Surrogate-model predictions

ML-HSE06 hybrid DFT run on cuprite copper(I) oxide, Wᵢ migration, q = +4 finished: migration barrier = 1.1 eV
estimated HSE06 hybrid DFT run on zinc-blende ZnS, Geᵢ migration, q = +4 finished: migration barrier = 1.76 eV
ML-estimated r2SCAN meta-GGA run on zinc-blende ZnTe, Hfᵢ migration, q = 0 finished: migration barrier = 1.38 eV
ML-predicted r2SCAN meta-GGA run on BAs in F-43m, Ge migration by the interstitial mechanism, zinc-blende, charge +2 finished: migration barrier = 1.92 eV
ML-estimated HSE06 hybrid DFT run on CdTe in F-43m, Sc migration by the interstitial mechanism, zinc-blende, charge +3 finished: migration barrier = 1.11 eV
ML-predicted HSE06 hybrid DFT run on 4H-silicon carbide, diffusion of the W_{Si}-V_{Si} complex, q = -1 finished: migration barrier = 4.17 eV
ML-HSE06 hybrid DFT run on AlAs in F-43m, Mo migration by the interstitial mechanism, zinc-blende, charge +1 finished: migration barrier = 1.6 eV
surrogate HSE06 hybrid DFT run on rutile titania, Moᵢ migration, q = +2 finished: migration barrier = 1.68 eV
ML-predicted r2SCAN meta-GGA run on wurtzite zinc(II) oxide, Moᵢ migration, q = +3 finished: migration barrier = 1.15 eV
ML-estimated HSE06 hybrid DFT run on InP in F-43m, I migration by the interstitial mechanism, zinc-blende, charge +3 finished: migration barrier = 1.57 eV
ML-r2SCAN meta-GGA run on wurtzite beryllia, Inᵢ migration, q = +1 finished: migration barrier = 1.09 eV
ML-r2SCAN meta-GGA run on TaC in Fm-3m, F migration by the vacancy mechanism, rock-salt, on Ta's site, paired with a vacancy of Ta finished: migration barrier = 4.48 eV
surrogate r2SCAN meta-GGA run on bixbyite scandia, Mnᵢ migration, q = +3 finished: migration barrier = 1.28 eV
surrogate HSE06 hybrid DFT run on α-quartz germania, diffusion of the C_{O}-V_{O} complex, q = -2 finished: migration barrier = 3.54 eV
ML-r2SCAN meta-GGA run on bixbyite indium(III) oxide, Snᵢ migration, q = +2 finished: migration barrier = 1.42 eV
ML-predicted r2SCAN meta-GGA run on fluorite-type calcium fluoride, diffusion of the Y_{Ca}-V_{Ca} complex, q = -1 finished: migration barrier = 2.77 eV
surrogate HSE06 hybrid DFT run on bixbyite yttria, diffusion of the As_{O}-V_{O} complex, q = +1 finished: migration barrier = 2.22 eV
ML-r2SCAN meta-GGA run on rhombohedral yttrium oxyfluoride, diffusion of the Ca_{Y}-V_{Y} complex, q = -4 finished: migration barrier = 2.86 eV
surrogate r2SCAN meta-GGA run on zinc-blende boron nitride, Ruᵢ migration, q = +1 finished: migration barrier = 1.79 eV